A fitted model's guesses for materials that may not exist (not first-principles results)

When Pt3S2Te2 (I213, #199) is calculated with ML-r2SCAN, the unscreened Drude ħω_p is 2.44 eV.
We ran ML-r2SCAN on InIr2La3Mg3 (P-62m, #189) and found that its unscreened Drude ħω_p is 3.09 eV.
When Fe6In2ScSn4 (P6/mmm, #191) is calculated with ML-r2SCAN, the unscreened Drude ħω_p is 2.65 eV.
When GaRu2ZnZr4 (R-3m, #166) is calculated with ML-r2SCAN, the unscreened Drude ħω_p is 3.53 eV.
When InLa3 (Immm, #71) is calculated with ML-r2SCAN, the unscreened Drude ħω_p is 3.71 eV.
We ran ML-r2SCAN on O8Yb3 (Immm, #71) and found that its unscreened Drude ħω_p is 1.49 eV.
We ran ML-r2SCAN on Ag3Cu8Ru (R3m, #160) and found that its unscreened Drude ħω_p is 4.18 eV.
When Fe3HfSi4 (R-3m, #166) is calculated with ML-r2SCAN, the unscreened Drude ħω_p is 2.44 eV.
When AgGe4Pt3Y2 (P-4m2, #115) is calculated with ML-r2SCAN, the unscreened Drude ħω_p is 5.08 eV.
When CuGa4S5 (P4/mmm, #123) is calculated with ML-r2SCAN, the unscreened Drude ħω_p is 3.70 eV.
We ran ML-r2SCAN on Ca2In8Ni (P4/mmm, #123) and found that its unscreened Drude ħω_p is 5.25 eV.
When Rh6SbSnSr2 (R-3, #148) is calculated with ML-r2SCAN, the unscreened Drude ħω_p is 2.33 eV.